Rough figures, taken from calculations and perturbed at random.

Approximate DFT-HSE06 puts the highest transition-state energy among solute hops for W migration by the vacancy mechanism in TiO2 (P42/mnm, rutile, on Ti's site, paired with a vacancy of Ti, charge -2) at 2.3 eV.
For a system consisting of a Sn–Sn defect pair (Sn_Ga–Sn_Ga) in GaN, the approximate DFT-HSE06 E_b for neutral pair from neutral constituents (positive means attraction) is about -0.17 eV.
Result for Ga on Al's site next to a vacancy of Al in θ-Al2O3 (C2/m), approximate DFT-HSE06 level, E_b for neutral pair from neutral constituents (positive means attraction): about -0.2 eV.
Approximate DFT-r2SCAN | a H–vacancy defect pair (H_i–V_Si) in low quartz (SiO2) (remark: v_Si(-3) may not be converged) | E_b for V_Si^3- + H_i^+ -> (V_Si-H_i)^2- (positive means attraction) | 5.56 eV
If you need the barrier to migration along, but not necessarily only along, [1 0 0] for V_S-mediated Cl_S diffusion in bulk 2H-WS2 (charge state +1) (remark: At the highest saddle the closed shell isn't the lowest electronic state), approximate DFT-r2SCAN gives 3.54 eV.
Using approximate DFT-HSE06, we find that the E_b for neutral pair from neutral constituents (positive means attraction) for a Hf–Ga defect pair (Hf_In–Ga_In) in bixbyite In2O3 (Ia-3) is about 0.46 eV.
Going by approximate r2SCAN+rVV10 with HSE06 band edges, the VBM of AlAs relative to Sr4P2O for cubic AlAs(110) deposited on tetragonal Sr4P2O(001) should be 0.0 eV.
